Within ML-r2SCAN+D3, amorphous As38Ge21Se37S4 (remark: a learned potential made the glass) is found to have a formation energy per atom of -0.05 eV/atom.